Q: What does ML-r2SCAN meta-GGA give for orthorhombic YBiSe3 in Pnma (temperature: 300)?
A: The directionally averaged lattice thermal conductivity κ_l at 300 K for a monoisotopic composition (Peierls–Boltzmann equation, r2SCAN) is 1.30 W/m·K.

Q: What does ML-r²SCAN+rVV10 give for orthorhombic AgP4N7 in Pmn2_1?
A: The directionally averaged lattice thermal conductivity κ_l at 300 K for a monoisotopic composition (Peierls–Boltzmann equation, r2SCAN) is 9.3 W/m·K.

Q: What does ML-r2SCAN meta-GGA give for NiS2O7 in P21 (at 300 K)?
A: The κ_L (isotopically pure) is 1.71 W/m·K.

Q: What does ML-r²SCAN+rVV10 give for monoclinic Cd7H42C15 in Cm (temperature: 300)?
A: The directionally averaged lattice thermal conductivity κ_l at 300 K for a monoisotopic composition (Peierls–Boltzmann equation, r2SCAN) is 1.13 W/m·K.

Task: estimate the ML-r²SCAN+U result for FeAlTeO6 in P-31c (at 300 K).
Answer: κ_L (isotopically pure) 11.8 W/m·K

Task: estimate the ML-r2SCAN meta-GGA result for monoclinic LaAl14In2Ga7O36 in C2/m (at T = 300 K).
Answer: κ_L (isotopically pure) 9.5 W/m·K

Task: estimate the ML-r²SCAN+rVV10 result for triclinic C13H14N2O6 in P1 (at T = 300 K).
Answer: κ_L (isotopically pure) 1.50 W/m·K

Q: What does ML-r²SCAN+rVV10 give for orthorhombic Nb2VAg9Se6S6 in Cmm2 (at T = 300 K)?
A: The κ_L (isotopically pure) is 0.99 W/m·K.

Q: What does ML-r2SCAN meta-GGA give for rhombohedral In3AsS3 in R3m (at T = 300 K)?
A: The κ_L (isotopically pure) is 2.62 W/m·K.

Task: estimate the ML-r²SCAN+rVV10 result for orthorhombic NaAlSb4 in Pnma (temperature: 300).
Answer: directionally averaged lattice thermal conductivity κ_l at 300 K for a monoisotopic composition (Peierls–Boltzmann equation, r2SCAN) 0.93 W/m·K

Q: What does ML-r²SCAN+rVV10 give for Ag2InBSe4 in I-42m (at 300 K)?
A: The κ_L (isotopically pure) is 0.61 W/m·K.

Task: estimate the ML-r2SCAN meta-GGA result for CsInSn2 in P212121 (temperature: 300).
Answer: directionally averaged lattice thermal conductivity κ_l at 300 K for a monoisotopic composition (Peierls–Boltzmann equation, r2SCAN) 0.60 W/m·K

Q: What does ML-r2SCAN meta-GGA give for Na2CdO2 in Pbcn?
A: The directionally averaged lattice thermal conductivity κ_l at 300 K for a monoisotopic composition (Peierls–Boltzmann equation, r2SCAN) is 2.92 W/m·K.

Q: What does ML-r2SCAN meta-GGA give for orthorhombic Y2SeS2 in Pnma (temperature: 300)?
A: The directionally averaged lattice thermal conductivity κ_l at 300 K for a monoisotopic composition (Peierls–Boltzmann equation, r2SCAN) is 2.75 W/m·K.

Q: What does ML-r²SCAN+rVV10 give for monoclinic Rb2In2TiS6 in Cc?
A: The directionally averaged lattice thermal conductivity κ_l at 300 K for a monoisotopic composition (Peierls–Boltzmann equation, r2SCAN) is 0.46 W/m·K.

Q: What does ML-r2SCAN meta-GGA give for zinc blende YN (at T = 300 K)?
A: The κ_L (isotopically pure) is 77 W/m·K.

Task: estimate the ML-r2SCAN meta-GGA result for Sr2Al7Sn3As4P3 in P3m1 (at 300 K).
Answer: κ_L (isotopically pure) 10.2 W/m·K

Task: estimate the ML-r2SCAN meta-GGA result for orthorhombic CaEr2PtO5 in Pnma (temperature: 300).
Answer: directionally averaged lattice thermal conductivity κ_l at 300 K for a monoisotopic composition (Peierls–Boltzmann equation, r2SCAN) 2.41 W/m·K

Task: estimate the ML-r2SCAN meta-GGA result for Tl2AgGa3Al4S12 in P21 (temperature: 300).
Answer: directionally averaged lattice thermal conductivity κ_l at 300 K for a monoisotopic composition (Peierls–Boltzmann equation, r2SCAN) 0.44 W/m·K

Q: What does ML-r²SCAN+rVV10 give for orthorhombic BaCaP2S2 in Cmcm (at T = 300 K)?
A: The κ_L (isotopically pure) is 2.65 W/m·K.

Q: What does ML-r2SCAN meta-GGA give for hexagonal KPuO2(NbO3) in P6_3/mmc (at T = 300 K)?
A: The κ_L (isotopically pure) is 2.50 W/m·K.

Task: estimate the ML-r2SCAN meta-GGA result for cubic MgO2 in Pa-3 (at T = 300 K).
Answer: κ_L (isotopically pure) 42 W/m·K

Task: estimate the ML-r2SCAN meta-GGA result for orthorhombic CaScGaO4 in Pnma (at T = 300 K).
Answer: κ_L (isotopically pure) 8.6 W/m·K

Q: What does ML-r2SCAN meta-GGA give for FeSb2Se4 in Pnma (at 300 K)?
A: The κ_L (isotopically pure) is 0.86 W/m·K.